Estimated by a model fitted to DFT

formula	functional	remark	work of separation [J/m^2]
HgI2(001) on top of BaZrO3(110)	ML-predicted r2SCAN+rVV10	-	0.34
BaPd(111) on top of Al2Ge2O7(100)	ML-predicted r2SCAN+rVV10	this method failed a lab check: work of separation	2.29
Pnma Ni3B(010) on Pm-3m Ni3Ge(111)	ML-predicted r2SCAN+rVV10	-	4.52
Nb(110) on top of KLaTe2(10-11)	ML-predicted r2SCAN+rVV10	this method failed a lab check: work of separation	1.2
Cu3Al(021) on top of SrF2(111)	ML-predicted r2SCAN+rVV10	this method failed a lab check: work of separation	0.57
Rh(110) on top of Rb2CaH4(001)	ML-predicted r2SCAN+rVV10	this method failed a lab check: work of separation	1.07
Zr(0001)/Mo-terminated MoB2(0001)	ML-predicted r2SCAN+rVV10	this method has passed no lab check, and failed one on pairs that react	4.15
Cr(110)/N-terminated Ti3AlN(111)	ML-predicted r2SCAN+rVV10	this method has passed no lab check, and failed one on pairs that react	4.13
HoTe(100) on top of Nb2C(201)	ML-predicted r2SCAN+rVV10	-	2.13
LaMg(111) on top of ScAl3(111)	ML-predicted r2SCAN+rVV10	-	2.24
BaHfN2(001) on top of NaBr(110)	ML-predicted r2SCAN+rVV10	-	0.41
Ca(001) on Sr-ended SrZrO3(010) (orthorhombic perovskite structure)	ML-predicted r2SCAN+rVV10	this method failed a lab check: a work of adhesion's change between two substrates	0.7
Ti3Al(10-10) on top of AgInSe2(110)	ML-predicted r2SCAN+rVV10	this method failed a lab check: work of separation	2.49
Hf3AlN(001) on top of Sc2O2S(0001)	ML-predicted r2SCAN+rVV10	this method failed a lab check: work of separation	1.76
CuMnAs(001) on top of cubic BN(100)	ML-predicted r2SCAN+rVV10	this method failed a lab check: work of separation	2.78
Al(110) on top of MnS(100)	ML-predicted r2SCAN+rVV10	this method failed a lab check: work of separation	0.85